Compound  Space group  System  Theory  Remark  Result
a-Se0.63Si0.16Ge0.11Sb0.1  -  -  ML-r2SCAN+rVV10  a learned potential made the glass  density ρ 4.00 g/cm3
NbAl  Fm-3m  -  ML-r2SCAN, quasi-harmonic to first order  -  r²SCAN orientation-averaged coefficient of linear thermal expansion at room temperature 8.0 ×10⁻⁶ K⁻¹
C6H14ClNO6  P2_1  -  ML-r2SCAN  -  static dielectric constant 4.34
V4Na2O11  C2/m  hydrogen in an interstitial position (H_i)  ML-HSE06  further charges may be stable  charge-state transition level (0/+1) referenced to the VBM 2.54 eV